ML-r2SCAN predicts that intermetallic Ba7Ga2Au10 in #71 has a shear elastic modulus of 14.2 GPa.
ML-r2SCAN+rVV10 gives Ni(001) on N-terminated Ta2N(−12−11) (remark: this method failed a lab check) a work of separation (WoS) of 4.02 J/m².
ML-r2SCAN predicts that an isolated Ru solute atom in Nb in #194 has an impurity solution energy relative to its pure element of -0.61 eV.
ML-RPBE gives the (110) surface of V2Fe3Mo in P4/m an adsorption energy of CO calculated with the RPBE functional of -1.90 eV.
ML-r2SCAN+rVV10, averaged at 300 K predicts that C14H19NO4S in P21 has a ⟨mh*⟩ of 12.2 m₀.
ML-r2SCAN predicts that F-doped Al at 650 K has a grain-boundary segregation free energy ΔG_seg of -0.74 eV.
ML-HSE06 with spin–orbit coupling gives the Cd0.8125Zn0.1875Se/Hg0.25Cd0.125Mg0.625S heterojunction on InP(001) (remark: this method failed a lab check) an Ec(second layer) - Ec(first layer) of 0.36 eV.
ML-r2SCAN+rVV10 gives amorphous SnLaInOx (Sn:La:In = 43:39:18) (remark: a learned potential made the glass) an energy of formation of -2.52 eV/atom.
ML-r2SCAN gives amorphous Fe62Ni33B5 (remark: a learned potential made the glass; the modulus is about 15% above a fully relaxed glass's) an elastic modulus (E) of 140 GPa.
ML-r2SCAN gives intermetallic BaCu6Ga2Sn2 in #2 an estimated VBM–CBM gap of 0.00 eV.
an ML model of a dielectric-dependent hybrid with spin–orbit coupling gives β-Al1.25In0.25Ga0.5O3/β-In0.25Ga1.75O3 on β-Al0.5Ga1.5O3(001) (remark: this method failed a lab check) an Ev(first layer) - Ev(second layer) of -0.24 eV.
ML-BEEF-vdW, on RPBE's structures predicts that a (11-23)-oriented surface of zinc antimonide ZnSb in #194 has an E_ads(O) from BEEF-vdW of 0.60 eV.
ML-r2SCAN+rVV10 gives BaSmGa5CoNi in #63 a shear elastic modulus of 45.7 GPa.
ML-r2SCAN gives Y2Ga3Sn3B3O15 in #5 a formation enthalpy of -2.42 eV/atom.
ML-r2SCAN predicts that the yttrium magnesium phosphide YMg2P in #86 has an estimated VBM–CBM gap of 0.00 eV.
ML-r2SCAN+rVV10 with HSE06 band edges gives orthorhombic CaAg(010)/InSe(0001) (P-6m2) (remark: this method failed a lab check) an n-type barrier height of 0.16 eV.